cubic V₃Sn (100)/rhombohedral InBO₃ (101̄1) interface by ML-r2SCAN+rVV10 (remark: this method failed a lab check) => work per unit area to separate the interface into two free surfaces 2.49 J/m²
P₃N in C222₁, v_N⁰ defect, N-rich by ML-r2SCAN meta-GGA => ΔE_f 1.97 eV
C₃H₂O₄ in P4₁2₁2, F_O defect by ML-HSE06 hybrid DFT (remark: further charges may be stable) => transition level ε(0/-1) measured from the VBM 4.29 eV
amorphous Ge51Bi49 oxide by ML-r2SCAN+rVV10 (remark: a learned potential made the glass) => per-atom formation energy -1.55 eV/atom